cubic La2Hf2O7(110) on tetragonal YPO4(100); ML-r2SCAN+rVV10 with HSE06 band edges; valence offset (film less substrate): 1.2 eV
rhombohedral BaTiF6(11-20) on rhombohedral Bi2Se3(0001); ML-r2SCAN+rVV10 with HSE06 band edges; valence offset (film less substrate): -4.9 eV
orthorhombic SiS2(100) on rhombohedral InBO3(10-14); ML-r2SCAN+rVV10 with HSE06 band edges; valence offset (film less substrate): 1.1 eV
Cmcm InI(010) on P63/mmc GaS(0001); ML-r2SCAN+rVV10 with HSE06 band edges; valence offset (film less substrate): 1.5 eV
rhombohedral CdCl2(0001) on tetragonal Cs2HgO2(101); ML-r2SCAN+rVV10 with HSE06 band edges; valence offset (film less substrate): -4.1 eV
cubic KMgF3(100) on cubic SrS(100); ML-r2SCAN+rVV10 with HSE06 band edges; valence offset (film less substrate): -4.6 eV
cubic CsAu(110) on hexagonal InGaO3(0001), lattice match 2; ML-r2SCAN+rVV10 with HSE06 band edges; valence offset (film less substrate): 2.9 eV
orthorhombic Pb2OClF(010) on cubic NaF(100); ML-r2SCAN+rVV10 with HSE06 band edges; valence offset (film less substrate): 1.6 eV
cubic MgO(100) on tetragonal SnO2(100); ML-r2SCAN+rVV10 with HSE06 band edges; valence offset (film less substrate): 0.6 eV
rhombohedral GaBO3(10-14) on tetragonal GdVO4(110); ML-r2SCAN+rVV10 with HSE06 band edges (remark: 4f levels left out); valence offset (film less substrate): -0.1 eV
cubic BaSnO3(100) on hexagonal GaN(10-10); ML-r2SCAN+rVV10 with HSE06 band edges; valence offset (film less substrate): -1.2 eV
Cmc21 Si2N2O(110) on R-3c Al2O3(0001); ML-r2SCAN+rVV10 with HSE06 band edges; valence offset (film less substrate): 1.3 eV
tetragonal BaWO4(001) on cubic Cu3VSe4(100); ML-r2SCAN+rVV10 with HSE06 band edges; valence offset (film less substrate): -3.0 eV
orthorhombic Nd2S3(101) on cubic ThNiSn(110); ML-r2SCAN+rVV10 with HSE06 band edges (remark: 4f levels left out); valence offset (film less substrate): -1.3 eV
orthorhombic SrSnO3(010) on trigonal Tm2O2S(0001); ML-r2SCAN+rVV10 with HSE06 band edges (remark: 4f levels left out); valence offset (film less substrate): -1.5 eV
orthorhombic SrZnO2(001) on rhombohedral AgScO2(01-12); ML-r2SCAN+rVV10 with HSE06 band edges; valence offset (film less substrate): -0.7 eV
orthorhombic Rb2Se3(110) on cubic CaTe(100); ML-r2SCAN+rVV10 with HSE06 band edges; valence offset (film less substrate): -0.5 eV
cubic BaTe(100) on orthorhombic CaZrO3(001); ML-r2SCAN+rVV10 with HSE06 band edges; valence offset (film less substrate): 2.4 eV
tetragonal AgGaSe2(101) on tetragonal Ba2SnO4(001); ML-r2SCAN+rVV10 with HSE06 band edges; valence offset (film less substrate): 1.2 eV
R-3m Bi2Se3(0001) on R-3m RbTmO2(0001), fit 2; ML-r2SCAN+rVV10 with HSE06 band edges (remark: 4f levels left out); valence offset (film less substrate): -0.5 eV
cubic CaS(100) on orthorhombic YScO3(001); ML-r2SCAN+rVV10 with HSE06 band edges; valence offset (film less substrate): 0.9 eV
cubic TmNiSb(100) on hexagonal MoSe2(0001); ML-r2SCAN+rVV10 with HSE06 band edges (remark: 4f levels left out); valence offset (film less substrate): 1.0 eV
rhombohedral CuCrO2(11-20) on trigonal SrGeTeO6(0001); ML-r2SCAN+rVV10 with HSE06 band edges; valence offset (film less substrate): 2.6 eV
orthorhombic Ca2Si(001) on cubic Ge(111); ML-r2SCAN+rVV10 with HSE06 band edges; valence offset (film less substrate): -0.1 eV